At the ML-r2SCAN level, ytterbium palladium germanide (Yb2PdGe6) in Amm2, orthorhombic shows a predicted energy gap of 0.00 eV.

At the ML-r2SCAN level, Sc3AuZn8 in R3m shows a free-carrier plasma frequency of 3.15 eV.